Machine-learning estimates, not calculations

## Pnma Cs2S(100) on P4/nmm TmOI(001)
estimated r2SCAN+rVV10 results
work of separation: 0.2 J/m²

## InP(100)/PbSe(110)
estimated r2SCAN+rVV10 results
work of separation: 0.8 J/m²

## Ni₂In₃(0001)/LaGa₂(0001)
estimated r2SCAN+rVV10 results
work of separation: 2.7 J/m²

## film of AgMg(110) on CoSi(001)
estimated r2SCAN+rVV10 results
remark: this method has passed no lab check, and failed one on pairs that react
work of separation: 2.4 J/m²